intermetallic Pt5Al (space group Cmmm, #65) by ML-r²SCAN → R at λ = 650 nm 66 %
CdTe5 (space group Fmm2) by ML-r²SCAN+rVV10 → R at λ = 650 nm 71 %
Al3Sb2Sc (space group C2/m, #12) by ML-r²SCAN → R at λ = 650 nm 59 %
calcium iridium indium silicide Ca2Ir2In3Si (space group P-31m, #162) by ML-r²SCAN → R at λ = 650 nm 53 %
intermetallic Pt2Cu3Zn4 (space group C2/m, #12) by ML-r²SCAN → R at λ = 650 nm 77 %
calcium iron silicide Ca2FeSi3 (space group R-3m, #166) by ML-r²SCAN → R at λ = 650 nm 49 %
intermetallic La5Ni5Cu2 (space group C2/m, #12) by ML-r²SCAN → R at λ = 650 nm 57 %
intermetallic YAu2Ga3 (space group C2/m, #12) by ML-r²SCAN → R at λ = 650 nm 61 %
Ti5Cr4Pt (space group P-3m1) by ML-r²SCAN → R at λ = 650 nm 53 %
intermetallic Sc2Co5 (space group Pmmn, #59) by ML-r²SCAN → R at λ = 650 nm 60 %
La2Ni2Co3 (space group C2/m) by ML-r²SCAN → R at λ = 650 nm 58 %
scandium zirconium nitride ScZr4N6 (space group Cmcm, #63) by ML-r²SCAN → R at λ = 650 nm 14 %
intermetallic Sc3MgIn12 (space group P4/mmm, #123) by ML-r²SCAN → R at λ = 650 nm 75 %
intermetallic Ca35Co2Sn14Ir (space group C2/m, #12) by ML-r²SCAN → R at λ = 650 nm 48 %
magnesium copper boride Mg5Cu5B2 (space group Pm, #6) by ML-r²SCAN → R at λ = 650 nm 69 %
praseodymium zinc phosphide Pr6ZnP2 (space group Cmmm, #65) by ML-r²SCAN → R at λ = 650 nm 54 %